Properties predicted by machine learning (not simulated directly).

Formula, Space group, Functional, K0 [GPa]
NaBa2Au3O6, "P1, No. 1", ML-r2SCAN+U, 65